Estimated by a model fitted to DFT

crystal  symmetry  system  theory  remark  result
monoclinic ZrO2  P21/c  Y on Zr's site next to interstitial Ni  ML-estimated HSE06  -  binding energy of the complex for Y$_\text{Zr}$′ + Ni$_\text{i}^{•}$ → (Y$_\text{Zr}$-Ni$_\text{i}$)$^{×}$ (positive if bound) 0.4 eV
zinc blende ZnSe  -  yttrium replacing zinc paired with tin replacing zinc  surrogate HSE06  -  binding energy of the complex for Sn$_\text{Zn}^{×}$ + Y$_\text{Zn}^{•}$ → (Sn$_\text{Zn}$-Y$_\text{Zn}$)$^{•}$ (positive if bound) 0.19 eV
monoclinic HfO2  P21/c  Re on Hf's site next to W on Hf's site  ML-predicted HSE06  -  binding energy of the complex for neutral defects (positive if bound) 0.13 eV
α-quartz SiO2  P3221  Cd on Si's site next to Zr on Si's site  ML-predicted HSE06  -  binding energy of the complex for Cd$_\text{Si}$′ + Zr$_\text{Si}^{×}$ → (Cd$_\text{Si}$-Zr$_\text{Si}$)′ (positive if bound) 0.32 eV
wurtzite GaN  P6$_3$mc  interstitial oxygen paired with interstitial chromium  surrogate HSE06  shallow levels aren't counted  (+2/+1) level relative to the valence band maximum 1.49 eV
c-Si  -  interstitial nickel paired with a palladium substitutional  ML-predicted HSE06  -  binding energy of the complex for Pd$_\text{Si}^{•}$ + Ni$_\text{i}^{×}$ → (Pd$_\text{Si}$-Ni$_\text{i}$)$^{•}$ (positive if bound) 0.41 eV
zinc blende GaAs  F$\bar{4}$3m  vacant arsenic site paired with selenium replacing arsenic  ML-predicted HSE06  -  binding energy of the complex for Se$_\text{As}^{•}$ + Va$_\text{As}^{•}$ → (Se$_\text{As}$-Va$_\text{As}$)$^{••}$ (positive if bound) -0.04 eV
rutile TiO2  P42/mnm  Hf on Ti's site next to interstitial Ni  ML-estimated HSE06  -  binding energy of the complex for E$_F$ at midgap (positive if bound) -0.04 eV
ordered Hf$_{0.5}$Zr$_{0.5}$O$_2$  Pc  zinc replacing hafnium paired with a hafnium-on-oxygen antisite defect, alloy with ordered site occupancy  surrogate HSE06  -  binding energy of the complex for Hf$_\text{O}^{••}$ + Zn$_\text{Hf}$′′ → (Hf$_\text{O}$-Zn$_\text{Hf}$)$^{×}$ (positive if bound) 2.74 eV
4H-SiC  -  interstitial oxygen paired with zinc replacing carbon  ML-predicted HSE06  shallow levels aren't counted  (+1/0) level relative to the valence band maximum 0.74 eV
wurtzite ZnO  P63mc  vacancy of O next to interstitial Cl  estimated HSE06  -  binding energy of the complex for neutral defects (positive if bound) 0.83 eV
bixbyite In$_2$O$_3$  Ia$\bar{3}$  sodium replacing indium paired with aluminum replacing indium  ML-HSE06  -  binding energy of the complex for Al$_\text{In}^{•}$ + Na$_\text{In}^{×}$ → (Al$_\text{In}$-Na$_\text{In}$)$^{•}$ (positive if bound) 0.78 eV
diamond-cubic Ge  Fd$\bar{3}$m  interstitial manganese paired with an aluminum substitutional  estimated HSE06  shallow levels aren't counted  (+1/0) level relative to the valence band maximum 0.53 eV
cubic Sc$_2$O$_3$  Ia$\bar{3}$  sodium replacing scandium paired with chlorine replacing oxygen  ML-HSE06  -  binding energy of the complex for Cl$_\text{O}^{•••}$ + Na$_\text{Sc}^{×}$ → (Cl$_\text{O}$-Na$_\text{Sc}$)$^{•••}$ (positive if bound) 1.64 eV
wurtzite AlN  P6$_3$mc  interstitial chromium paired with yttrium replacing aluminum  surrogate HSE06  shallow levels aren't counted  (+2/+1) level relative to the valence band maximum 1.95 eV
β-Si$_3$N$_4$  -  interstitial tantalum diffusion, singly positive  surrogate HSE06  -  migration barrier 1.01 eV